Sr7Ca5CuAgSn2 (space group I-4m2) | ML-r2SCAN | states at Fermi level 0.564 per eV per atom
Hf₆TaIn₅ (space group R3) | ML-r2SCAN | states at Fermi level 0.68 per eV per atom
PrCuGe (space group P4/mmm) | ML-r2SCAN | states at Fermi level 0.324 per eV per atom
Li6Al7O10 (space group Fd-3m) | ML-PBEsol | states at Fermi level 0.092 per eV per atom